Estimates for ideal, clean interfaces

Pt2Ge(10-10) [P-62m]/NbRu(101) [P4/mmm]
functional: ML-predicted r²SCAN+rVV10
work of interfacial separation: 4.25 J/m2

Fddd BaAu2P4(001) on Fm-3m KF(100)
functional: ML-predicted r²SCAN+rVV10
work of interfacial separation: 0.23 J/m2

TaAs(001) [I41md]/Co2Si(001) [Pnma]
functional: ML-predicted r²SCAN+rVV10
work of interfacial separation: 4.59 J/m2

Ta2Se(001) [P4/nmm]/Sr2Nb5O9(001) [P4/mmm]
functional: ML-predicted r²SCAN+rVV10
work of interfacial separation: 0.82 J/m2

Tm(0001) [P63/mmc]/FeAs2(001) [Pnnm]
functional: ML-predicted r²SCAN+rVV10
remark: this method failed a lab check: work of separation
work of interfacial separation: 3.71 J/m2

I-4 Zr3Te(110) on Pnma CsPbBr3(010)
functional: ML-predicted r²SCAN+rVV10
remark: this method failed a lab check: work of separation
work of interfacial separation: 2.01 J/m2

Pd(100) [Fm-3m]/FeSi(100) [P213]
functional: ML-predicted r²SCAN+rVV10
remark: this method failed a lab check: work of separation
work of interfacial separation: 4.27 J/m2

HfB2(10-11) [P6/mmm]/GaN(10-10) [P63mc]
functional: ML-predicted r²SCAN+rVV10
remark: this method failed a lab check: work of separation
work of interfacial separation: 2.28 J/m2

Zr(10-10) [P63/mmc]/RhF3(01-12) [R-3c]
functional: ML-predicted r²SCAN+rVV10
remark: this method failed a lab check: work of separation
work of interfacial separation: 4.72 J/m2

Pca21 HfO2(100) on Ibam Ba2ZnSb2(010)
functional: ML-predicted r²SCAN+rVV10
work of interfacial separation: 0.9 J/m2

LaMg(110) [Pm-3m]/MoB(001) [I41/amd]
functional: ML-predicted r²SCAN+rVV10
work of interfacial separation: 3.08 J/m2

CuPd(110) on Sn-ended CaSnO3(010) (orthorhombic perovskite structure)
functional: ML-predicted r²SCAN+rVV10
remark: this method failed a lab check: a work of adhesion's change between two substrates
work of separation (WoS): 1.74 J/m2